Properties predicted by machine learning for possibly hypothetical materials (not calculations).

With ML-r²SCAN with HSE06's shift, we obtain for amorphous Sn31Zn8Te39Se22 (remark: a learned potential made the glass; this method failed a lab check) an estimated Tauc bandgap E_g of 0.53 eV. Calculations on amorphous Pb51Ge38Zn11 oxide with ML-r²SCAN+rVV10 (remark: a learned potential made the glass) yield a Young's modulus of elasticity of 39.0 GPa. Calculations on orthorhombic Sb2Se3 (101)/cubic CdS (110) with ML-r²SCAN+rVV10 (remark: this method failed a lab check) yield a work of separation of 0.31 J m⁻². With ML-r²SCAN+rVV10, we obtain for Cs2ZnTe2 [P42/mcm, No. 132] an electron effective mass m* of 0.47 mₑ. Calculations on a (011)-oriented surface of Ba3NbAs3O [Pnma, No. 62] (from the bulk band edges) with ML-HSE yield a VBM depth below vacuum of 3.64 eV. Calculations on Be7SiN6 [C2, No. 5] with ML-HSE yield an estimated band gap of 4.71 eV. Calculations on the (010) surface of LaIr2Al3 [Cmcm] with ML-r²SCAN yield an electron work function of 3.44 eV. Calculations on the SiGe (Ge fraction 0.84375)/SiGe (Ge fraction 0.40625) interface (substrate: Si0.46875Ge0.53125(001)) with ML-HSE06 with spin–orbit coupling (remark: this method failed a lab check) yield a conduction band offset E_c(Si0.59375Ge0.40625) − E_c(Si0.15625Ge0.84375) of -0.30 eV.